Every entry in this file is a machine-learned estimate of what the listed functional would return, not a calculated or measured result. Some random noise has been added.

For the nearest-neighbour configuration of one Au atom in an interstitial position and Ag on the Ge sublattice in Ge (remark: all defects neutral), we find the ML-predicted HSE06 defect-pair binding energy to be 1.41 eV.
With exchange and correlation described by ML-predicted r2SCAN+rVV10, the work of separation for a layer of Cr(110) on a substrate of rock salt-type ZrN(110) with 7.9e14 B atoms per square centimetre sandwiched between them (remark: this method has passed no lab check, and failed one on pairs that react) is about 4.31 J/m2.
Going by ML-predicted HSE06, the binding energy (separated minus paired, all defects neutral) for Mg on the N sublattice next to an empty N lattice site in Si2N2O (Cmc21) should be about 2.2 eV.
Checked the ML-predicted r2SCAN interface segregation energy (lowest-energy interface site minus semiconductor bulk site) for the ScSi/SiGe(110) interface with the Ag interstitial (remark: an idealized interface) and got -2.4 eV.
Within the ML-predicted r2SCAN+rVV10 approximation, the relaxed work of adhesion for a layer of W(110) on a substrate of La2SiO5(-101) (X1 oxyorthosilicate structure) with an amount of B equivalent to 0.81 ML sandwiched between them (remark: this method failed a lab check: a work of adhesion's change between two substrates) takes the value about 1.1 J/m².
Turning to Si containing a single C atom replacing Si and interstitial Au as nearest neighbours (remark: all defects neutral), the ML-predicted HSE06 binding energy amounts to 0.2 eV.
Here the relaxed work of adhesion for Os(0001) in contact with fluorite-type CaF2(111) across an interface containing 1/2 ML of B (remark: not checked against measurements) is given by ML-predicted r2SCAN as 0.73 J/m2.
